These calculated values have been blurred a little, so none is exact

polar orthorhombic HfO2 in Pca21, nearest-neighbor pair of Zr in place of one Hf atom and substitutional Al on the Hf sublattice
functional: approximate HSE06
remark: the host may rearrange around Al_Hf–Zr_Hf(+2); the host may rearrange around Al_Hf(+1)
binding energy (Fermi level at the host's own trapped hole's level): 0.14 eV